Task: estimate the ML-DFT-r2SCAN result for trigonal Gd2SiC2 (space group P31m).
Answer: intrinsic resistivity at 300 K 48 μΩ-cm